Surrogate-model predictions

## Fm-3m GdSb(100) on P212121 As2O5(100)
ML-r2SCAN+rVV10 results
remark: this method failed a lab check: work of separation
work of separation W_sep: 2.78 J/m2

## cubic TiC (100) on pyrite-type PdAs2 (100)
ML-r2SCAN+rVV10 results
work of separation W_sep: 1.61 J/m2

## tetragonal CuInSe2 (101) on orthorhombic BaTiO3 (100)
ML-r2SCAN+rVV10 results
work of separation W_sep: 0.46 J/m2

## orthorhombic CaCl2 (100) on orthorhombic Zn2SnO4 (001) [spinel (100)]
ML-r2SCAN+rVV10 results
work of separation W_sep: 0.63 J/m2

## hexagonal Hf (0001) on tetragonal TiGa3 (112)
ML-r2SCAN+rVV10 results
work of separation W_sep: 3.55 J/m2

## tetragonal Li2CN2 (101) on rhombohedral Fe2O3 (10-11)
ML-r2SCAN+rVV10 results
work of separation W_sep: 1.11 J/m2

## cubic InAs (100) on cubic GeTe (110)
ML-r2SCAN+rVV10 results
work of separation W_sep: 0.56 J/m2

## Pm-3m YMg(110) on Fm-3m ScB12(110)
ML-r2SCAN+rVV10 results
work of separation W_sep: 4.28 J/m2

## trigonal Sc2C (0001) on orthorhombic BaPdS2 (110)
ML-r2SCAN+rVV10 results
remark: this method failed a lab check: work of separation
work of separation W_sep: 3.19 J/m2

## CuPd(110) on ThO2(111) (fluorite structure)
ML-r2SCAN+rVV10 results
remark: this method failed a lab check: a work of adhesion's change between two substrates
work of separation W_sep: 1.15 J/m2

## hexagonal Ti2AlC (0001) on cubic RuS2 (100)
ML-r2SCAN+rVV10 results
remark: this method failed a lab check: work of separation
work of separation W_sep: 3.83 J/m2

## R-3c LaCuO3(01-12) on P-43m Cu3TaSe4(110)
ML-r2SCAN+rVV10 results
remark: this method failed a lab check: work of separation
work of separation W_sep: 1 J/m2

## I4/mcm CoSn2(100) on I41/amd SrCu2O2(100)
ML-r2SCAN+rVV10 results
remark: this method failed a lab check: work of separation
work of separation W_sep: 1.09 J/m2

## rhombohedral Ca2Pt3O8 (0001) on rhombohedral GaF3 (01-12)
ML-r2SCAN+rVV10 results
work of separation W_sep: 0.72 J/m2

## interface between Pb (111) and litharge-structured PbO (001)
ML-r2SCAN+rVV10 results
remark: this method failed a lab check: a work of adhesion's change between two substrates
work of separation W_sep: 0.4 J/m2

## bcc W (100) on orthorhombic Co2Si (100)
ML-r2SCAN+rVV10 results
work of separation W_sep: 6.53 J/m2